ML-r2SCAN+U predicts that K4NpReO8 (space group Pmc21) has a static relative permittivity of 10.6. an ML model of the study of adsorption in HSE06+D4 (starting from r2SCAN's structures) gives Li2MgSnS4(110) surface (space group I-4) a H adsorption energy (HSE06+D4) of 0.16 eV. ML-RPBE gives the (10-10) surface of Hf8In4N5 (space group P-6m2) a RPBE adsorption energy of O of -1.92 eV. ML-r2SCAN with HSE06's shift predicts that glassy In6Te45Se49 (remark: a learned potential made the glass; this method failed a lab check) has a predicted optical band gap Eg from the Tauc plot of 0.74 eV. ML-r2SCAN+U gives Ba2O2(TeO4) (space group P212121) an electron effective mass m* of 5.6 m0. ML-r2SCAN gives K3Sm(PO4)2 (space group P21/m) a modulus of rigidity of 31.4 GPa. ML-r2SCAN+rVV10 gives Cd2AuGaSe4 (space group Cm) a bulk elastic modulus of 48.2 GPa. ML-r2SCAN gives Sr2Au3SnGe4 (space group P-4m2) a modulus of rigidity of 21.6 GPa. ML-r2SCAN gives glassy Hf0.59Al0.21Si0.2O0.758N0.758 (remark: a learned potential made the glass) an εs of 17.5. ML-r2SCAN+rVV10 gives AgAuF4 (space group Cmc21) an E_f of -1.27 eV per atom. ML-r2SCAN gives MgNbO3 (space group R-3) a r2SCAN high-frequency relative permittivity of 6.06. ML-r2SCAN+rVV10 with HSE06 band edges gives the dysprosium oxide (110)/InGaP2 (112) [zincblende (110)] heterojunction (remark: 4f levels left out) a VBO (film − the substrate) of -2.44 eV. ML-HSE06+SOC gives SiGe (Ge fraction 0.84375)/SiGe (Ge fraction 0.96875), pseudomorphic on GaAs(001) (remark: this method failed a lab check) a VBO (first layer − the second layer) of -0.11 eV. ML-r2SCAN+rVV10 gives amorphous Au50Sr45Zr5 oxide (remark: a learned potential made the glass) a density (d) of 6.72 g/cm^3. an ML model of the study of adsorption in HSE06+D4 (starting from r2SCAN's structures) predicts that Ti3RuZn2(001) surface (space group P4/mmm) has a Cl adsorption energy (HSE06+D4) of -2.65 eV. ML-r2SCAN gives Sc15N19 (space group P4/mnc) a modulus of rigidity of 97 GPa.